# Predictions of a model fitted to DFT for real and hypothetical materials (not simulated directly)

formula  space group  system  theory  result
Au$_2$TlGeSe$_4$  I$\bar{4}$, No. 82  -  ML-r²SCAN+rVV10  λ$_{dip}$ (reflectance) 538 nm
Na$_4$MgBr$_6$  P$\bar{4}$m2, No. 115  -  ML-r²SCAN+rVV10 shifted to the HSE06 gap  refractive index n$_c$ at 589 nm 1.74
Cs$_5$Se$_9$CuAs$_{10}$  P$\bar{1}$, No. 2  -  ML-r²SCAN  cohesive energy per atom 2.96 eV/atom
Li$_3$Tl$_2$RhO$_6$  C2/m, No. 12  -  ML-r²SCAN  energy difference between the first and second conduction bands 1.49 eV
AgAlSb2S6  C2  -  ML-r²SCAN+rVV10  highest Γ-point LO phonon wavenumber 434 cm^-1
Sr$_3$La$_3$Si$_7$P$_7$Ru$_6$  Cmcm, No. 63  -  ML-r²SCAN  ε″(633 nm) 13.8
HfIn$_2$O$_5$  Cc, No. 9  -  ML-r²SCAN+U and HSE06  maximum g$_{33}$ over all directions 22 mV m/N
C$_4$H$_{12}$N$_2$O$_{13}$Ba$_2$  P$\bar{1}$, No. 2  -  ML-r²SCAN+rVV10 shifted to the HSE06 gap  α$_{direct}$ at λ = 589 nm 0.0 per μm
LuNi2B2N  I4/mmm  -  ML-r²SCAN  reflectivity (650 nm) 45.2 %
Ca$_2$C$_2$SeS$_3$  C2, No. 5  -  ML-r²SCAN  highest longitudinal piezoelectric constant e 0.25 C/m²
Na$_2$U$_2$SiO$_8$F$_2$  I4$_1$/amd, No. 141  -  ML-r²SCAN shifted to the HSE06 gap+SOC  Abbe coefficient 28.5
cubic zirconium dodecaboride (111)/cubic titanium nitride (100) interface  -  -  ML-r²SCAN+rVV10  shortest distance across the interface 1.64 Å
Zr4Sc3AlAg4S16  Imma  -  ML-r²SCAN+rVV10  heat capacity per unit mass at constant volume and 298 K 0.427 J/g·K
In$_{0.375}$Al$_{0.625}$As$_{0.1875}$P$_{0.8125}$/In$_x$Al$_{1-x}$P (x = 0.8125) interface on a (001) GaAs substrate  -  -  ML-HSE06+SOC  predicted band gap of In$_{0.8125}$Al$_{0.1875}$P 1.87 eV
LaSc$_5$P$_6$  C2/m, No. 12  -  ML-r²SCAN  A$_U$ 0.40
Cs$_2$NiH$_6$  Fm$\bar{3}$m, No. 225  -  ML-r²SCAN  highest infrared intensity among the vibrational modes 5170 km/mol
hexagonal SrAg$_5$(10$\bar{1}$0)/orthorhombic LiC(101) interface  -  -  ML-r²SCAN+rVV10  shortest distance across the interface 2.35 Å
VCr$_3$C$_3$N  P$\bar{6}$m2, No. 187  (0001) slab  ML-r²SCAN  direction-averaged surface stress (tensile positive) -0.22 N/m
LaNiRhGaGe  P4/nmm, No. 129  -  ML-r²SCAN  ε″(633 nm) 17.3
Ta$_2$V$_2$Pd$_3$Ru$_6$Pt$_3$  I$\bar{4}$m2, No. 119  -  ML-r²SCAN  longitudinal sound velocity 5.55 km/s
RaLaGeAuS$_6$  C2/m, No. 12  -  ML-r²SCAN+rVV10  m$_e$* (DOS) 2.13 m_e
Hf$_3$Ni$_5$  P4/mmm, No. 123  -  ML-r²SCAN  light transmittance τ$_v$ of a 10 nm layer 25.7 %
Sr2ZnN2  I4/mmm  -  ML-r²SCAN  vibrational free energy F$_{vib}$ at T = 600 K -114 meV/atom
Ba$_2$LuHf$_3$Sc$_2$Si$_2$O$_{13}$  R3m, No. 160  -  ML-r²SCAN shifted to the HSE06 gap  direct absorption onset at α = 1 μm⁻¹ 1.33 eV